Estimates, from a fitted model

# ML-estimated melting point T_m [kelvin]; ML-estimated volume per atom V₀ [Å³]; ML-estimated Debye temperature [K]; ML-estimated coefficient of thermal conductivity [W/mK]
tantalum pentaiodide = 659 38.6 99.3 0.69
cubic SmNa₃Cl₆ (space group Fm-3m) = 878 26.3 224 1.0
OsNiAs6 = 1257 18.03 331 4.7
Rh₃Bi₂SO = 1244 17.93 206 5.1
IrNi₂ = 1794 12.08 404 64
PdPt2 = 1896 14.90 256 66
O₃Ta = 2028 12.17 413 6.7
CrMgGe = 1273 16.66 344 4.1
Sn₉Ru₈Pr₂₆ = 1246 28.3 182 0.8
Rb2LaBr5 = 914 35.8 146 0.60
Sc₈Sb₃ = 1999 23.1 321 5.5
Mo₂Sn₂CsCl₁₇ = 510 28.2 151 0.9
NP = 907 13.00 528 48
RbCIO = 617 28.8 125 1.1
Ni₃Se₈ = 898 18.67 280 9
dysprosium oxyfluoride = 2429 13.18 403 5.1
Ta₂Te = 2085 21.1 207 7.0
Hf2TiCl12 = 521 28.2 157 1.0
K3LaBr6 = 895 36.8 146 0.71
CeCl₅K₂ = 930 29.3 215 1.0
NaC2F3 = 455 13.14 278 1.9
Na2HfSe6 = 1010 24.9 197 1.0
zirconium monogermanide = 2258 18.64 416 16
Hg₃GdCs₆Cl₁₅ = 804 34.0 125 0.46